Surrogate-model predictions

LaH2(110)/YScO3(110) interface / ML-estimated r²SCAN+rVV10 (remark: this method failed a lab check: work of separation) / work of separation: 1.42 J m⁻²
Cu(001)/W2C(101) (ζ-Fe2N type) interface / ML-estimated r²SCAN+rVV10 (remark: this method has passed no lab check, and failed one on pairs that react) / work of separation: 3.43 J m⁻²
Cr3Si(111)/NaO(0001) interface / ML-estimated r²SCAN+rVV10 (remark: this method failed a lab check: work of separation) / work of separation: 2.48 J m⁻²
LiZn(100)/BiOCl(001) interface / ML-estimated r²SCAN+rVV10 (remark: this method failed a lab check: work of separation) / work of separation: 0.51 J m⁻²
K2SiF6(110)/Mg2GeO4(110) interface / ML-estimated r²SCAN+rVV10 / work of separation: 1.26 J m⁻²
CuAu(110)/FeNi3(110) interface / ML-estimated r²SCAN+rVV10 / work of separation: 3.27 J m⁻²
NiTe2(0001)/Rh(100) interface / ML-estimated r²SCAN+rVV10 / work of separation: 2.66 J m⁻²
P213 RuGe(100) on P42/mnm SnO2(100) / ML-estimated r²SCAN+rVV10 / work of separation: 1.47 J m⁻²